Machine-learning estimates, not calculations

Compound & Theory & Remark & Result \\
\hline
P-6m2 TaN(11-20) on P63/mmc Mg(10-10) & ML-estimated r²SCAN+rVV10 & - & ideal work of separation (W_sep) 2.98 J/m2 \\
film of monoclinic MoTe2 (001) on hexagonal Tb (0001) & ML-estimated r²SCAN+rVV10 & - & ideal work of separation (W_sep) 1.94 J/m2 \\
P42/mnm IrO2(101) on Fd-3m Ge(111) & ML-estimated r²SCAN+rVV10 & this method failed a lab check: work of separation & ideal work of separation (W_sep) 2.09 J/m2 \\
film of hexagonal close-packed Os (0001) on rhombohedral RbNdO2 (0001) & ML-estimated r²SCAN+rVV10 & this method failed a lab check: work of separation & ideal work of separation (W_sep) 0.61 J/m2 \\
Pnnm FeP2(001) on P63/mmc InGaO3(0001) & ML-estimated r²SCAN+rVV10 & - & ideal work of separation (W_sep) 1.59 J/m2 \\
P6/mmm YCu5(10-10) on R-3c GaF3(0001) & ML-estimated r²SCAN+rVV10 & this method failed a lab check: work of separation & ideal work of separation (W_sep) 2.75 J/m2 \\
film of FeB-type TiB (101) on cubic LaB6 (111) & ML-estimated r²SCAN+rVV10 & - & ideal work of separation (W_sep) 2.94 J/m2 \\
film of body-centered cubic Nb (110) on orthorhombic CoGe2 (111) & ML-estimated r²SCAN+rVV10 & - & ideal work of separation (W_sep) 3.96 J/m2 \\
film of cubic SrHg (100) on hexagonal MoN (10-10) & ML-estimated r²SCAN+rVV10 & - & ideal work of separation (W_sep) 2.11 J/m2 \\
Im-3m W(100) on I4/mmm Mn3Ga(001) & ML-estimated r²SCAN+rVV10 & - & ideal work of separation (W_sep) 4.66 J/m2 \\
P212121 Ag2SiO3(011) on F-43m ScPdSb(110) & ML-estimated r²SCAN+rVV10 & - & ideal work of separation (W_sep) 2.31 J/m2 \\
film of trigonal Ta2C (01-11) on orthorhombic NbB (010) & ML-estimated r²SCAN+rVV10 & - & ideal work of separation (W_sep) 4.15 J/m2 \\
film of cubic NiAl (110) on monoclinic As2Te3 (100) & ML-estimated r²SCAN+rVV10 & this method failed a lab check: work of separation & ideal work of separation (W_sep) 0.69 J/m2 \\
R-3m Ca2AsI(0001) on R-3m Ba3V2O8(01-12) & ML-estimated r²SCAN+rVV10 & - & ideal work of separation (W_sep) 0.34 J/m2 \\
film of rhombohedral RbDyO2 (0001) on rhombohedral CrGeTe3 (0001) & ML-estimated r²SCAN+rVV10 & - & ideal work of separation (W_sep) 0.3 J/m2 \\
film of cubic TbHg (100) on t-ZrO2 (100) & ML-estimated r²SCAN+rVV10 & this method failed a lab check: work of separation & ideal work of separation (W_sep) 1.99 J/m2 \\
Sb (0001)/Ti-terminated 211 MAX-structured Ti2AlC (0001) interface & ML-estimated r²SCAN+rVV10 & this method has passed no lab check, and failed one on pairs that react & separation work 2.26 J/m2 \\
I4/mcm W5Si3(110) on Im-3m Cr(110) & ML-estimated r²SCAN+rVV10 & - & ideal work of separation (W_sep) 4.49 J/m2 \\
film of body-centered cubic W (110) on orthorhombic HfTe5 (010) & ML-estimated r²SCAN+rVV10 & - & ideal work of separation (W_sep) 1.56 J/m2 \\
film of orthorhombic YSi (111) on orthorhombic Ag2GeO3 (001) & ML-estimated r²SCAN+rVV10 & this method failed a lab check: work of separation & ideal work of separation (W_sep) 2.45 J/m2 \\
film of cubic LaPt2 (111) on cubic Ge (100) & ML-estimated r²SCAN+rVV10 & this method failed a lab check: work of separation & ideal work of separation (W_sep) 2.43 J/m2 \\
film of rhombohedral Bi3Se4 (0001) on orthorhombic Au2O3 (110) & ML-estimated r²SCAN+rVV10 & this method failed a lab check: work of separation & ideal work of separation (W_sep) 1.65 J/m2 \\
Pmmn Ag3Sn(001) on Fm-3m Co(111) & ML-estimated r²SCAN+rVV10 & - & ideal work of separation (W_sep) 2.37 J/m2 \\
film of hexagonal Zr3Al3C5 (0001) on cubic AcH2 (111) & ML-estimated r²SCAN+rVV10 & - & ideal work of separation (W_sep) 1.53 J/m2 \\
film of TiAl3-type NbGa3 (001) on face-centered cubic Pd (111) & ML-estimated r²SCAN+rVV10 & - & ideal work of separation (W_sep) 3.89 J/m2 \\
film of β-Mn-type Mo3Al2C (100) on inverse perovskite Ti3InN (100) & ML-estimated r²SCAN+rVV10 & - & ideal work of separation (W_sep) 4.7 J/m2 \\
film of tetragonal CuGaS2 (110) on trigonal SrMg2As2 (0001) & ML-estimated r²SCAN+rVV10 & - & ideal work of separation (W_sep) 0.86 J/m2 \\
C2/m Ni3Sn4(001) on I4/mmm Pt2Si(100) & ML-estimated r²SCAN+rVV10 & - & ideal work of separation (W_sep) 2.61 J/m2 \\
film of tetragonal Pt2Si (112) on orthorhombic Sr2Sn (100) & ML-estimated r²SCAN+rVV10 & this method failed a lab check: work of separation & ideal work of separation (W_sep) 2.15 J/m2 \\
film of face-centered cubic Au (111) on hexagonal AlB2 (10-11) & ML-estimated r²SCAN+rVV10 & - & ideal work of separation (W_sep) 2.25 J/m2 \\
Fd-3m LaMg2(110) on Fd-3m C(110) & ML-estimated r²SCAN+rVV10 & this method failed a lab check: work of separation & ideal work of separation (W_sep) 3.55 J/m2 \\
film of cubic Laves phase YRh2 (111) on monoclinic La2Si2O7 (001) & ML-estimated r²SCAN+rVV10 & this method failed a lab check: work of separation & ideal work of separation (W_sep) 1.88 J/m2 \\